Compound, Symmetry, Method, ε_2^inter(0.5 eV)
CaCu2Ir3, P6/mmm, ML-DFT-r2SCAN, 69
Zr2Mn3Sb, Cmmm, ML-DFT-r2SCAN, 53
PuSi3, Pm-3m, ML-DFT-r2SCAN, 77
BaCa3Ni3Ge8Rh9, Imma, ML-DFT-r2SCAN, 50
VOS, P3m1, ML-r2SCAN+rVV10, 18.7
LaSc2Rh, R-3, ML-DFT-r2SCAN, 75
Mg3Sb5, P4/mmm, ML-DFT-r2SCAN, 106
Ag3SbTe2Se2, Pmn21, ML-r2SCAN+rVV10, 6.7